ML estimates for materials that may not exist (not first-principles results):

Hf10Ge7 (P-31m), (0001) surface / ML-r²SCAN / work function φ 3.4 eV
film of hexagonal MoSe2(0001) on cubic Gd3Ga5O12(110) / ML-r2SCAN+rVV10 with HSE06 band edges (remark: 4f levels left out) / VBM of the film relative to the substrate 1.6 eV